Machine-learning estimates for known or invented materials (not calculations)

[an ML model of a learned potential] glassy As₄₅Se₁₀Te₄₅: density ρ = 5.17 g/cm³
[an ML model of a learned potential] amorphous La78Se22 oxide: density ρ = 5.58 g/cm³
[an ML model of a learned potential] amorphous Se76Al21Sc3 oxynitride with 13% N: density ρ = 3.62 g/cm³
[an ML model of a learned potential] glassy Ta₀.₄₉Si₀.₃₇Y₀.₁₄O₂.₁₇₅: density ρ = 5.12 g/cm³
[an ML model of a learned potential] amorphous Si64Al23Sc13 oxide: density ρ = 2.46 g/cm³
[an ML model of a learned potential] glassy Si₀.₅Al₀.₃₈Ta₀.₁₂O₁.₈₇: density ρ = 3.03 g/cm³
[an ML model of a learned potential] amorphous Si56Mg44 oxide: density ρ = 2.54 g/cm³
[an ML model of a learned potential] amorphous Mg51Al49 oxynitride with 28% N: density ρ = 2.90 g/cm³